Sr$_{2}$Au$_{3}$Sn (Imm2, no. 44) / ML-r2SCAN / reflectance (550 nm) 49.1 %
CoRh$_{5}$Ir$_{6}$ (Immm, no. 71) / ML-r2SCAN / reflectance (550 nm) 77.7 %
SrMnAgGa$_{2}$ (P4/nmm, no. 129) / ML-r2SCAN / reflectance (550 nm) 60.4 %
La$_{2}$NiPdCd$_{4}$ (Amm2, no. 38) / ML-r2SCAN / reflectance (550 nm) 56.7 %
FeIrCuTi (F$\bar{4}$3m, no. 216) / ML-r2SCAN / reflectance (550 nm) 54.3 %
WRuSi (C2/m, no. 12) / ML-r2SCAN / reflectance (550 nm) 53.5 %
RhB$_{2}$ (Fd$\bar{3}$m, no. 227) / ML-r2SCAN / reflectance (550 nm) 46.9 %
LiPtSb (P4$_{2}$/mmc, no. 131) / ML-r2SCAN / reflectance (550 nm) 55.1 %
Ca$_{3}$Fe$_{7}$Sn$_{6}$Ge$_{6}$Pd$_{3}$ (I$\bar{4}$m2, no. 119) / ML-r2SCAN / reflectance (550 nm) 51.5 %
Y$_{4}$GeSbSe$_{2}$ (P2/m, no. 10) / ML-r2SCAN+rVV10 / reflectance (550 nm) 33.7 %
SrYbAl$_{7}$Pd$_{2}$ (Fmm2, no. 42) / ML-r2SCAN / reflectance (550 nm) 58.1 %
ZrSc9Cu14P17 (Cm) / ML-r2SCAN / reflectance (550 nm) 45.5 %
Yb21CrCo3Cu35 (C2/m) / ML-r2SCAN / reflectance (550 nm) 60.3 %
Zn$_{4}$W$_{3}$Ni (Pmmm, no. 47) / ML-r2SCAN / reflectance (550 nm) 55.6 %
Sc$_{3}$Rh$_{2}$Cu (P$\bar{3}$m1, no. 164) / ML-r2SCAN / reflectance (550 nm) 42.2 %
Al$_{8}$In$_{15}$Ge$_{15}$ (P$\bar{3}$m1, no. 164) / ML-r2SCAN / reflectance (550 nm) 64.5 %
Hf3FeIr4 (P4/mmm) / ML-r2SCAN / reflectance (550 nm) 49.2 %
Sr$_{8}$PtSn$_{2}$ (P4/mmm, no. 123) / ML-r2SCAN / reflectance (550 nm) 45.8 %
Ba$_{2}$Bi (I4mm, no. 107) / ML-r2SCAN+rVV10 / reflectance (550 nm) 35.4 %
OsNbO$_{4}$ (C2/m, no. 12) / ML-r2SCAN / reflectance (550 nm) 27.7 %
Ba$_{3}$Sr$_{3}$Mg$_{4}$CoAg$_{3}$ (I4/mmm, no. 139) / ML-r2SCAN / reflectance (550 nm) 59.1 %
Y$_{2}$Rh$_{4}$InGe$_{3}$ (P$\bar{4}$m2, no. 115) / ML-r2SCAN / reflectance (550 nm) 49.9 %
Sn$_{28}$Ge$_{7}$IrAu$_{35}$ (C2, no. 5) / ML-r2SCAN / reflectance (550 nm) 69.3 %
SrZn$_{3}$Al (I4mm, no. 107) / ML-r2SCAN / reflectance (550 nm) 63.2 %